Learned estimates of DFT results for materials that may not exist

We ran ML-r2SCAN on Fe80Co6B14 metallic glass (remark: a learned potential made the glass) and found that its dens. is 7.52 g/cm³.